Estimates for ideal, clean interfaces

ML-predicted r2SCAN+rVV10 gives a film of tetragonal tantalum dioxide (110) on rhombohedral PtTe (0001) a work of separation of 0.63 J/m².
ML-predicted r2SCAN+rVV10 gives a film of tetragonal pentamolybdenum trisilicide (110) on fcc cobalt (100) a work of separation of 4.74 J/m².
ML-predicted r2SCAN+rVV10 predicts that Fd-3m YRh2(110) on R-3m RbLuSe2(10-14) (remark: this method failed a lab check: work of separation) has a work of separation of 1.31 J/m².
ML-predicted r2SCAN+rVV10 predicts that Fd-3m ZnGa2O4(110) on Fd-3m MgRh2O4(110) has a work of separation of 2.97 J/m².
ML-predicted r2SCAN+rVV10 predicts that a film of cubic rubidium germanium iodide (110) on tetragonal bismuth oxyselenide (103) has a work of separation of 0.24 J/m².
ML-predicted r2SCAN+rVV10 gives P6322 Ni3N(10-11) on P63/mmc Co(10-11) a work of separation of 4 J/m².
ML-predicted r2SCAN+rVV10 predicts that a film of tetragonal Zr₅Te₄ (110) on orthorhombic osmium diphosphide (001) (remark: this method failed a lab check: work of separation) has a work of separation of 1.71 J/m².
ML-predicted r2SCAN+rVV10 gives Pm-3m HfRu(100) on Im-3m Ta(100) a work of separation of 6.8 J/m².
ML-predicted r2SCAN+rVV10 predicts that C2/m NbSb2(10-1) on R-3c LaAlO3(0001) (remark: this method failed a lab check: work of separation) has a work of separation of 0.58 J/m².
ML-predicted r2SCAN+rVV10 gives a film of cubic SrPd₂ (110) on hexagonal gallium nitride (112̄0) (remark: this method failed a lab check: work of separation) a work of separation of 1.75 J/m².
ML-predicted r2SCAN+rVV10 gives C2/c NdNbO4(22-1) on P-3m1 Sm2O2S(0001) a work of separation of 1.87 J/m².
ML-predicted r2SCAN+rVV10 predicts that a film of titanium disilicide (001) [Fddd] on cubic potassium zinc fluoride (110) (remark: this method failed a lab check: work of separation) has a work of separation of 1.28 J/m².
ML-predicted r2SCAN+rVV10 gives a film of trigonal tantalum hemicarbide (011̄1) on bcc tantalum (111) a work of separation of 4.12 J/m².
ML-predicted r2SCAN+rVV10 gives a film of cubic iridium (111) on tetragonal cadmium tin arsenide (110) (remark: this method failed a lab check: work of separation) a work of separation of 2.68 J/m².
ML-predicted r2SCAN+rVV10 gives a film of hexagonal YCu₅ (0001) on orthorhombic CsCuO (010) (remark: this method failed a lab check: work of separation) a work of separation of 0.47 J/m².
ML-predicted r2SCAN+rVV10 predicts that a film of cubic LaNi₂ (110) on C49 zirconium disilicide (001) has a work of separation of 3.08 J/m².
ML-predicted r2SCAN+rVV10 gives a film of fcc copper (111) on cubic HfW₂ (100) a work of separation of 3.84 J/m².
ML-predicted r2SCAN+rVV10 gives a film of hexagonal Pd₂Ge (101̄0) on tetragonal barium hydride iodide (001) (remark: this method failed a lab check: work of separation) a work of separation of 0.61 J/m².
ML-predicted r2SCAN+rVV10 predicts that a film of tetragonal Cr₅B₃ (101) on tetragonal copper tungsten sulfide (001) (remark: this method failed a lab check: work of separation) has a work of separation of 2.02 J/m².
ML-predicted r2SCAN+rVV10 predicts that a film of hexagonal hafnium diboride (101̄1) on δ-NbN (100) has a work of separation of 2.68 J/m².
ML-predicted r2SCAN+rVV10 gives a film of cubic ZrRh₃ (100) on rhombohedral indium fluoride (101̄4) (remark: this method failed a lab check: work of separation) a work of separation of 2.6 J/m².
ML-predicted r2SCAN+rVV10 gives P4/nmm HfSiS(001) on Fm-3m Co2MnSi(111) a work of separation of 1.71 J/m².
ML-predicted r2SCAN+rVV10 predicts that the titanium monosilicide (110)/hafnium (0001) interface (remark: this method has passed no lab check, and failed one on pairs that react) has a work of separation of 3.22 J/m².
ML-predicted r2SCAN+rVV10 gives a film of fcc silver (100) on orthorhombic osmium diphosphide (101) (remark: this method failed a lab check: work of separation) a work of separation of 2.03 J/m².